| Crystal | Space group | Method | Imaginary part of the interband dielectric function at 3 eV |
|---|---|---|---|
| Zr4Ti7In2Ga | Cmmm | ML-r2SCAN | 14.0 |
| Hf2GaIr | P2/m | ML-r2SCAN | 15.1 |
| Au2Ni3Ti2 | R3 | ML-r2SCAN | 22.6 |
| Mg6PdCu | I4/mmm | ML-r2SCAN | 4.71 |
| Sc3Pd4Ag4 | Immm | ML-r2SCAN | 13.0 |
| Mg2MoPt9 | P4/mmm | ML-r2SCAN | 17.1 |
| NbIr2Pd5 | I4/mmm | ML-r2SCAN | 20.0 |
| Te2Pd3Se6 | P63/mcm | ML-r2SCAN+rVV10 | 9.6 |
| Sr4PdY3 | Pmm2 | ML-r2SCAN | 4.52 |
| Y2Ta4Nb2Sn2N7 | Imm2 | ML-r2SCAN | 13.3 |
| YAl2Mg8 | C2/m | ML-r2SCAN | 8.8 |
| Nd2Ir2O7 | Fd-3m | ML-r2SCAN | 1.18 |
| Sc3CoP2 | Pnma | ML-r2SCAN | 11.6 |
| Y3ZnNi4O2 | C2/m | ML-r2SCAN | 9.6 |
| Sr2RhAl | R3m | ML-r2SCAN+rVV10 | 5.14 |
| NbV8Mo7Ir7Pt7Rh6 | I4/mmm | ML-r2SCAN | 25.6 |
| Nb14WSb | Cmmm | ML-r2SCAN | 19.1 |
| Sc2Zn2Ga | Cmmm | ML-r2SCAN | 11.5 |
| CdSiBi2 | I-42d | ML-r2SCAN+rVV10 | 15.1 |
| La3PtGa10 | Pmmm | ML-r2SCAN | 16.4 |
| ZrSnSe4 | P2/m | ML-r2SCAN+rVV10 | 5.75 |
| Zr3B2 | P4/mmm | ML-r2SCAN | 13.1 |
| Ta2W5 | C2/m | ML-r2SCAN | 19.1 |
| Tb3Mn6Ga2 | Im-3m | ML-r2SCAN | 11.9 |
| Ag2MgSbSe4 | I-42m | ML-r2SCAN+rVV10 | 5.31 |
| Hf2Ga4Cu5Ni7 | I4/mmm | ML-r2SCAN | 12.0 |
| MnRh2Ag | P4/mmm | ML-r2SCAN | 15.0 |
| Ca2RuRhGe2 | P-4m2 | ML-r2SCAN | 10.3 |
| CuBa | Cmcm | ML-r2SCAN | 6.65 |
| Nb2CrRh9 | P4/mmm | ML-r2SCAN | 28.9 |
| SrPtZn | P63/mmc | ML-r2SCAN | 9.0 |
| Mg6Ti5Zn | Immm | ML-r2SCAN | 13.3 |